Estimates, from a fitted model

ML-estimated average atomic volume [Å³ per atom]:
CsLiSH4O6 is 12.60
Sc7Br10 [C2/m, #12] is 26.5
Y2Si4W4H8O27 is 11.64
Sr7V4O8F18 is 13.65
Ti5MnSb2 is 17.80
Na2CdO2 is 13.96
K4SnFe2F14 is 15.01
Ba6Cd6S14Si is 25.8
Cs4HgBr6 is 40.8
Ba8LuSi9SbO30 is 15.44
LuPt is 20.1
Cu2F8MnO6W2 is 12.90
GaB5ClO11 is 12.00
Zn2SO3F2 is 12.35
Cu3HS2 is 14.45
KDyAs2H4O9 is 12.58